Surrogate-model predictions

crystal	functional	remark	work of separation [J/m²]
MnGa (001) (P4/mmm)/BaZrO₃ (100) (Pm3̄m)	estimated r2SCAN+rVV10	this method failed a lab check: work of separation	1.32
PtIn₂ (110) (Fm3̄m)/Ho (101̄1) (P6₃/mmc)	estimated r2SCAN+rVV10	-	2.74
Au(001) on ScN(001) (rock salt structure)	estimated r2SCAN+rVV10	this method failed its lab check	1.39
Ir₃Si (101) (I4/mcm)/PdSb₂ (111) (Pa3̄)	estimated r2SCAN+rVV10	-	2.76
Hf (101̄1) (P6₃/mmc)/Co (101̄0) (P6₃/mmc)	estimated r2SCAN+rVV10	-	4.48
ScRh₃ (100) (Pm3̄m)/AlInN₂ (100) (Pmc2₁) [wurtzite (11-20)]	estimated r2SCAN+rVV10	this method failed a lab check: work of separation	3.27
CuPd(110) on Al-ended Ti2AlC(0001) (211 MAX structure)	estimated r2SCAN+rVV10	this method has passed no lab check, and failed one on pairs that react	4
Ho (0001) (P6₃/mmc)/In (110) (I4/mmm)	estimated r2SCAN+rVV10	-	2.32
NdB₆ (111) (Pm3̄m)/ScAl₃N₄ (010) (Cm) [wurtzite (11-20)]	estimated r2SCAN+rVV10	this method failed a lab check: work of separation	1.76
LiZn (111) (Fd3̄m)/La (111) (Fm3̄m)	estimated r2SCAN+rVV10	-	1.45
Im-3m W(110) on Pm-3m YbIn(111)	estimated r2SCAN+rVV10	-	2.99
TiAl (101) (P4/mmm)/CdSe (101̄0) (P6₃mc)	estimated r2SCAN+rVV10	this method failed a lab check: work of separation	1.36
TiW (111) (Fd3̄m) [bcc (111)]/YB₁₂ (111) (Fm3̄m)	estimated r2SCAN+rVV10	-	5.29
P6422 TaSi2(0001) on Fm-3m Cs2TeCl6(111)	estimated r2SCAN+rVV10	this method failed a lab check: work of separation	0.69
YGe₃ (001) (Cmcm)/Zr₃Al₃C₅ (0001) (P6₃/mmc)	estimated r2SCAN+rVV10	-	2.15
Ir (111) (Fm3̄m)/TaNi₂ (112) (I4/mmm)	estimated r2SCAN+rVV10	-	5.29
TiB₂ (101̄2) (P6/mmm)/CaAg (010) (Cmcm)	estimated r2SCAN+rVV10	-	2.26
Pd (110) (Fm3̄m)/LaTaO₄ (001) (P2₁/c)	estimated r2SCAN+rVV10	this method failed a lab check: work of separation	1.36
LaZn (111) (Pm3̄m)/IrO₂ (101) (P4₂/mnm)	estimated r2SCAN+rVV10	-	4.41
Fe₄N (100) (Pm3̄m)/RuSe₂ (100) (Pa3̄)	estimated r2SCAN+rVV10	this method failed a lab check: work of separation	2.91
ZrB₁₂ (110) (Fm3̄m)/BaMg₂As₂ (101̄1) (P3̄m1)	estimated r2SCAN+rVV10	this method failed a lab check: work of separation	1.69
Pn-3m Ag2O(110) on F-43m AlP(110)	estimated r2SCAN+rVV10	-	2.29
interface between Pb (001) and polar orthorhombic hafnia-structured HfO₂ (100)	estimated r2SCAN+rVV10	this method failed a lab check: a work of adhesion's change between two substrates	0.45
Na(110) on CaCO3(10−14) (calcite structure)	estimated r2SCAN+rVV10	this method failed a lab check: a work of adhesion's change between two substrates	0.44
Ni₂Ge (100) (Pnma)/TaSi₂ (101̄1) (P6₄22)	estimated r2SCAN+rVV10	-	3.05
La (100) (Fm3̄m)/LiGa (110) (Fd3̄m)	estimated r2SCAN+rVV10	-	1.71
P21/c MoO2(10-1) on Pm-3n Cr3Si(111)	estimated r2SCAN+rVV10	-	3.12
RuB₂ (100) (Pmmn)/Ag₃Sn (021) (Pmmn)	estimated r2SCAN+rVV10	-	2.41
Bi (0001) (R3̄m)/Sm₂O₂S (011̄1) (P3̄m1)	estimated r2SCAN+rVV10	this method failed a lab check: work of separation	0.28
Pm-3m ZrRh3(100) on Pbam PbZrO3(100)	estimated r2SCAN+rVV10	this method failed a lab check: work of separation	1.43
V₃Si (100) (Pm3̄n)/CuGaO₂ (011̄2) (R3̄m)	estimated r2SCAN+rVV10	this method failed a lab check: work of separation	2
interface between Ni (001) and diamond-structured C (110)	estimated r2SCAN+rVV10	this method failed its lab check	4.67